# Properties predicted by machine learning for known or invented materials (not calculations)

Formula, Space group, System, Functional, Remark, Result
AuTeO4, P21/c, -, ML-r²SCAN, -, bulk modulus K 132 GPa
Pt3Sn(111)/Mo-ended MoC(0001) interface, -, -, ML-r²SCAN+rVV10, this method failed a lab check, work of separation W_sep 4.49 J/m²
AlAs0.3125Sb0.6875/In0.125Al0.5625Ga0.3125As0.3125Sb0.6875 on GaSb(001), -, -, ML-HSE06 + spin-orbit coupling, this method failed a lab check, conduction band lineup (second layer measured from the first layer) -0.05 eV
Ca2Hf7O16, R-3, "Ca migration by the interstitial mechanism, charge: 2, path: the easiest", ML-r²SCAN on a learned potential's paths, -, barrier height for migration 1.50 eV